Rough figures, taken from calculations and perturbed at random

Within approximate DFT-r2SCAN, diffusion of interstitial Cu in diamond-cubic germanium (space group Fd-3m) (q=+1) (remark: The lowest form's or the saddle's largest moves, in the smaller cell and then in HSE06, add up to over 0.8 Å, so HSE06's value is less sure) is found to have an E_mig for 3D diffusion of 0.47 eV.

Ti migration by the vacancy mechanism in ZnS (space group F-43m) (zinc-blende, on Zn's site, paired with a vacancy of Zn, charge 0) was studied in approximate DFT-HSE06, where its E_mig for 3D diffusion equals 1.07 eV.

Within approximate DFT-r2SCAN, diffusion of interstitial N in rock-salt tantalum(IV) carbide (space group Fm-3m) is found to have an E_mig for 3D diffusion of 0.97 eV.

Within approximate DFT-r2SCAN, diffusion of interstitial Ni in fluorite-type calcium difluoride (space group Fm-3m) (q=0) is found to have an E_mig for 3D diffusion of 0.68 eV.

Diffusion of interstitial O in β-trisilicon tetranitride (space group P6_3/m) (q=-2) was studied in approximate DFT-HSE06, where its energy barrier for migration along [0 0 1] equals 0.39 eV.

Diffusion of interstitial Ca in hexagonal boron nitride (space group P6_3/mmc) (q=+2) was studied in approximate DFT-HSE06, where its barrier to migration along the (0 0 1) plane equals 0.48 eV.

Within approximate DFT-r2SCAN, diffusion of interstitial Ti in zircon-type ZrSiO4 (space group I4_1/amd) (q=+4) (remark: In r2SCAN a form with the displaced host atom further from the guest, or the host further rearranged, lies up to 0.6 eV below the lowest compact form) is found to have an energy barrier for migration along [0 0 1] of 0.53 eV.

Within approximate DFT-r2SCAN, vacancy-mediated Sn diffusion on the Ge sublattice in rutile germanium(IV) oxide (space group P4_2/mnm) (q=-4) is found to have an energy barrier for migration along [0 0 1] of 3.25 eV.

Within approximate DFT-HSE06, diffusion of interstitial Sb in wurtzite gallium mononitride (space group P6_3mc) (q=-1) (remark: In r2SCAN a form with the displaced host atom further from the guest, or the host further rearranged, lies up to 0.3 eV below the lowest compact form) is found to have a barrier to migration along the (0 0 1) plane of 2.64 eV.

Within approximate DFT-r2SCAN, vacancy-mediated As diffusion on the P sublattice in zinc-blende indium monophosphide (space group F-43m) (q=-1) is found to have an E_mig for 3D diffusion of 2.53 eV.

Within approximate DFT-HSE06, diffusion of interstitial Ga in zinc-blende aluminium arsenide (space group F-43m) (q=+1) is found to have an E_mig for 3D diffusion of 1.53 eV.

Within approximate DFT-r2SCAN, W migration by the interstitial mechanism in YOF (space group R-3m) (rhombohedral, charge +6) (remark: r2SCAN's barrier changed by -1.82 eV from the smaller supercell to the larger, so it may not be converged in the cell's size; In r2SCAN another form that isn't compact lies up to 0.2 eV below the one that the barrier counts from; In r2SCAN the search met a form with two or more host atoms on other elements' sites, 4.0 eV under the path's top; The r2SCAN search in 96 sites also met a path whose top is at only about 1.3 eV; The lowest form's or the saddle's largest moves, in the smaller cell and then in HSE06, add up to over 0.8 Å, so HSE06's value is less sure) is found to have a barrier to migration along the (0 0 1) plane of 1.67 eV.

Vacancy-mediated Sn diffusion on the Ta sublattice in bcc elemental tantalum (space group Im-3m) was studied in approximate DFT-r2SCAN, where its E_mig for 3D diffusion equals 0.63 eV.

Br migration by the interstitial mechanism in MoS2 (space group P63/mmc) (bulk 2H, charge -1) was studied in approximate DFT-r2SCAN (remark: r2SCAN's barrier changed by -0.31 eV from the smaller supercell to the larger, so it may not be converged in the cell's size), where its barrier to migration along the (0 0 1) plane equals 1.38 eV.

Diffusion of interstitial Sb in monoclinic zirconium(IV) oxide (space group P2_1/c) (q=+5) was studied in approximate DFT-r2SCAN (remark: r2SCAN's barrier changed by -0.31 eV from the smaller supercell to the larger, so it may not be converged in the cell's size), where its energy barrier for migration along [1 0 1] equals 2.36 eV.

Within approximate DFT-r2SCAN, As migration by the interstitial mechanism in LiTaO3 (space group R3c) (rhombohedral, charge +5) (remark: The lowest form's or the saddle's largest moves, in the smaller cell and then in HSE06, add up to over 0.8 Å, so HSE06's value is less sure) is found to have an E_mig for 3D diffusion of 3.25 eV.